Output of a DFT surrogate for real and hypothetical materials.

We ran ML-r²SCAN, quasi-harmonic to first order on RbNa₃Li₁₂Si₄O₁₆ [I4/m, No. 87] and found that its mean linear thermal expansion coefficient at 300 K from r2SCAN is 18.5 ×10⁻⁶ K⁻¹.

We ran ML-r²SCAN, quasi-harmonic to first order on NbCoIrGa [I-4m2, No. 119] and found that its mean linear thermal expansion coefficient at 300 K from r2SCAN is 7.8 ×10⁻⁶ K⁻¹.

When LaZnBi2 [P4/nmm] is calculated with ML-r²SCAN, quasi-harmonic to first order, the mean linear thermal expansion coefficient at 300 K from r2SCAN is 18.1 ×10⁻⁶ K⁻¹.

When TiIr₂C₂ [Pccm, No. 49] is calculated with ML-r²SCAN, quasi-harmonic to first order, the mean linear thermal expansion coefficient at 300 K from r2SCAN is 6.7 ×10⁻⁶ K⁻¹.

When Ba3Ta2O8 [R-3m] is calculated with ML-DFT (r2SCAN), the direction-averaged coefficient of linear thermal expansion (CLTE) at 300 K is 13.6 ×10⁻⁶ K⁻¹.

We ran ML-DFT (r2SCAN) on CaAlSi [I4₁/amd, No. 141] and found that its direction-averaged coefficient of linear thermal expansion (CLTE) at 300 K is 14.5 ×10⁻⁶ K⁻¹.

When La4Al2O [I4/mmm] is calculated with ML-DFT (r2SCAN), the direction-averaged coefficient of linear thermal expansion (CLTE) at 300 K is 11.4 ×10⁻⁶ K⁻¹.

When Hf2ZrTaN [P4/mmm] is calculated with ML-r²SCAN, quasi-harmonic to first order, the mean linear thermal expansion coefficient at 300 K from r2SCAN is 5.8 ×10⁻⁶ K⁻¹.